Estimated by a model fitted to DFT

B4 ZnO, defect pair of an interstitial vanadium atom and an interstitial vanadium atom
functional: estimated HSE06
E_b (isolated defects minus complex) for neutral pair from neutral constituents: -2.34 eV

w-AlN, W_Al-V_N associate
functional: ML-predicted HSE06
E_b (isolated defects minus complex) for (W_Al–V_N)¹⁺ formed from W_Al⁰ + V_N¹⁺: 1.78 eV

cubic GaAs (F4̄3m), migration of the Ta_Ga–V_Ga pair, zinc-blende, q=-1
functional: ML-predicted r2SCAN
migration barrier: 2.11 eV

zinc-blende InP, As_In-Hf_In associate
functional: ML-HSE06
E_b (isolated defects minus complex) for Fermi energy at the conduction band edge: 0.23 eV

cubic GaSb, Ga_Sb-Niᵢ associate
functional: estimated HSE06
remark: shallow levels aren't counted
(0/1-) defect level above the top of the valence band: 0.17 eV

β-Si₃N₄ (P6₃/m), Ta_Si-Y_Si associate
functional: ML-estimated HSE06
E_b (isolated defects minus complex) for Fermi energy at mid-gap: 0.76 eV

bixbyite Y₂O₃, F_O-S_O associate
functional: estimated HSE06
E_b (isolated defects minus complex) for (F_O–S_O)³⁺ formed from F_O¹⁺ + S_O²⁺: -0.29 eV

hexagonal La₂O₃, Al_La-C_La associate
functional: surrogate HSE06
remark: shallow levels aren't counted
(3+/2+) defect level above the top of the valence band: 0.58 eV